| Crystal | Functional | Remark | Result |
|---|---|---|---|
| junction between HgxZn1−xSe (x = 0.3125) and In0.5625Al0.4375As0.6875Sb0.3125, strained to InP (001) | ML-HSE06 + SOC | this method failed a lab check | conduction band offset (In0.5625Al0.4375As0.6875Sb0.3125 relative to Hg0.3125Zn0.6875Se) 0.5 eV |
| junction between AlSb and Al0.5Ga0.5As0.375Sb0.625, strained to GaSb (001) | ML-HSE06 + SOC | this method failed a lab check | conduction band offset (Al0.5Ga0.5As0.375Sb0.625 relative to AlSb) -0.3 eV |
| junction between GaAs and AlN, strained to GaAs (001) | ML-HSE06 + SOC | this method failed a lab check | conduction band offset (AlN relative to GaAs) 0.9 eV |
| Al0.5625Ga0.4375As0.9375Sb0.0625/ZnSe0.375Te0.625 on Ge(001) | ML-HSE06 + SOC | this method failed a lab check | conduction band offset (ZnSe0.375Te0.625 relative to Al0.5625Ga0.4375As0.9375Sb0.0625) 0.1 eV |
| junction between InxGa1−xAs (x = 0.5) and InxAl1−xAs (x = 0.625), strained to In0.75Al0.25As (001) | ML-HSE06 + SOC | this method failed a lab check | conduction band offset (In0.625Al0.375As relative to In0.5Ga0.5As) 0.4 eV |
| junction between AlxGa1−xN (x = 0.375) and MgxZn1−xO (x = 0.3125), strained to ZnO (0001) | ML-HSE06 + SOC | this method failed a lab check | conduction band offset (Mg0.3125Zn0.6875O relative to Al0.375Ga0.625N) -0.3 eV |
| junction between In0.5Al0.0625Ga0.4375As and Al0.1875Ga0.8125As0.375Sb0.625, strained to InP (001) | ML-HSE06 + SOC | this method failed a lab check | conduction band offset (Al0.1875Ga0.8125As0.375Sb0.625 relative to In0.5Al0.0625Ga0.4375As) 0.6 eV |
| junction between Ge1−xSnx (x = 0.09375) and AlxGa1−xAs (x = 0.5), strained to Si0.375Ge0.625 (001) | ML-HSE06 + SOC | this method failed a lab check | conduction band offset (Al0.5Ga0.5As relative to Ge0.90625Sn0.09375) 0.3 eV |
| InAs/In0.1875Al0.8125As0.8125P0.1875 on GaSb(001) | ML-HSE06 + SOC | this method failed a lab check | conduction band offset (In0.1875Al0.8125As0.8125P0.1875 relative to InAs) 0.8 eV |
| junction between InxGa1−xAs (x = 0.75) and In0.25Al0.6875Ga0.0625As, strained to In0.375Ga0.625As (001) | ML-HSE06 + SOC | this method failed a lab check | conduction band offset (In0.25Al0.6875Ga0.0625As relative to In0.75Ga0.25As) 0.9 eV |
| AlP/In0.625Al0.375As on GaP(110) | ML-HSE06 + SOC | this method failed a lab check | conduction band offset (In0.625Al0.375As relative to AlP) -0.1 eV |
| junction between CdS and In0.375Al0.625As0.75P0.25, strained to GaAs (001) | ML-HSE06 + SOC | this method failed a lab check | conduction band offset (In0.375Al0.625As0.75P0.25 relative to CdS) 0.9 eV |
| junction between InxGa1−xSb (x = 0.3125) and In0.375Al0.625As0.25Sb0.75, strained to In0.25Al0.75Sb (001) | ML-HSE06 + SOC | this method failed a lab check | conduction band offset (In0.375Al0.625As0.25Sb0.75 relative to In0.3125Ga0.6875Sb) 0.4 eV |
| junction between CdxMg1−xTe (x = 0.375) and CdS1−xTex (x = 0.8125), strained to CdTe (110) | ML-HSE06 + SOC | this method failed a lab check | conduction band offset (CdS0.1875Te0.8125 relative to Cd0.375Mg0.625Te) -0.9 eV |
| Al0.9375Ga0.0625As/Zn0.375Mg0.625Se on InP(001) | ML-HSE06 + SOC | this method failed a lab check | conduction band offset (Zn0.375Mg0.625Se relative to Al0.9375Ga0.0625As) 0.0 eV |
| junction between Al0.4375Ga0.5625As0.75P0.25 and Si1−xGex (x = 0.21875), strained to Si0.75Ge0.25 (001) | ML-HSE06 + SOC | this method failed a lab check | conduction band offset (Si0.78125Ge0.21875 relative to Al0.4375Ga0.5625As0.75P0.25) -0.3 eV |
| junction between InxGa1−xAs (x = 0.5625) and GaP1−xSbx (x = 0.3125), strained to GaAs (001) | ML-HSE06 + SOC | this method failed a lab check | conduction band offset (GaP0.6875Sb0.3125 relative to In0.5625Ga0.4375As) 0.7 eV |
| junction between AlAs1−xSbx (x = 0.6875) and Cd0.4375Mg0.5625S0.6875Se0.3125, strained to Hg0.3125Mg0.6875S (001) | ML-HSE06 + SOC | this method failed a lab check | conduction band offset (Cd0.4375Mg0.5625S0.6875Se0.3125 relative to AlAs0.3125Sb0.6875) -0.4 eV |
| junction between InxGa1−xN (x = 0.125) and InxAl1−xN (x = 0.0625), strained to Al0.625Ga0.375N (0001) | ML-HSE06 + SOC | this method failed a lab check | conduction band offset (In0.0625Al0.9375N relative to In0.125Ga0.875N) 1.4 eV |
| Hg0.3125Cd0.25Mg0.4375S/Cd0.4375Mg0.5625S0.875Te0.125 on Cd0.4375Mg0.5625S(001) | ML-HSE06 + SOC | this method failed a lab check | conduction band offset (Cd0.4375Mg0.5625S0.875Te0.125 relative to Hg0.3125Cd0.25Mg0.4375S) 0.6 eV |
| junction between InAs and Hg0.125Zn0.875Se0.1875Te0.8125, strained to GaAs (001) | ML-HSE06 + SOC | this method failed a lab check | conduction band offset (Hg0.125Zn0.875Se0.1875Te0.8125 relative to InAs) 1.0 eV |
| junction between HgxCd1−xS (x = 0.4375) and CdS1−xSex (x = 0.3125), strained to InP (001) | ML-HSE06 + SOC | this method failed a lab check | conduction band offset (CdS0.6875Se0.3125 relative to Hg0.4375Cd0.5625S) 0.5 eV |
| junction between Si0.5625Ge0.34375Sn0.09375 and Si1−xGex (x = 0.3125), strained to GaAs (001) | ML-HSE06 + SOC | this method failed a lab check | conduction band offset (Si0.6875Ge0.3125 relative to Si0.5625Ge0.34375Sn0.09375) -0.2 eV |
| junction between InxGa1−xP (x = 0.5625) and InxGa1−xSb (x = 0.25), strained to InP0.75Sb0.25 (001) | ML-HSE06 + SOC | this method failed a lab check | conduction band offset (In0.25Ga0.75Sb relative to In0.5625Ga0.4375P) 0.4 eV |
| junction between Hg0.1875Zn0.8125S0.4375Se0.5625 and InxGa1−xP (x = 0.25), strained to GaAs (110) | ML-HSE06 + SOC | this method failed a lab check | conduction band offset (In0.25Ga0.75P relative to Hg0.1875Zn0.8125S0.4375Se0.5625) 0.5 eV |
| junction between MgxZn1−xO (x = 0.375) and InxGa1−xN (x = 0.1875), strained to GaN (10−10) | ML-HSE06 + SOC | this method failed a lab check | conduction band offset (In0.1875Ga0.8125N relative to Mg0.375Zn0.625O) -0.6 eV |
| junction between In0.4375Al0.0625Ga0.5As and GaSb, strained to InP (110) | ML-HSE06 + SOC | this method failed a lab check | conduction band offset (GaSb relative to In0.4375Al0.0625Ga0.5As) 0.7 eV |
| junction between In0.5625Ga0.4375As0.875P0.125 and GaAs1−xPx (x = 0.625), strained to GaAs (110) | ML-HSE06 + SOC | this method failed a lab check | conduction band offset (GaAs0.375P0.625 relative to In0.5625Ga0.4375As0.875P0.125) 0.5 eV |
| In0.3125Ga0.6875As/In0.875Ga0.125As0.125P0.875 on Ge(001) | ML-HSE06 + SOC | this method failed a lab check | conduction band offset (In0.875Ga0.125As0.125P0.875 relative to In0.3125Ga0.6875As) 0.1 eV |
| junction between GaAs1−xSbx (x = 0.8125) and InAs, strained to InP (001) | ML-HSE06 + SOC | this method failed a lab check | conduction band offset (InAs relative to GaAs0.1875Sb0.8125) -0.9 eV |
| junction between AlxGa1−xAs (x = 0.0625) and Al0.6875Ga0.3125As0.4375P0.5625, strained to GaAs (001) | ML-HSE06 + SOC | this method failed a lab check | conduction band offset (Al0.6875Ga0.3125As0.4375P0.5625 relative to Al0.0625Ga0.9375As) 0.0 eV |
| junction between AlAs1−xPx (x = 0.25) and InxGa1−xP (x = 0.5625), strained to GaAs (110) | ML-HSE06 + SOC | this method failed a lab check | conduction band offset (In0.5625Ga0.4375P relative to AlAs0.75P0.25) 0.1 eV |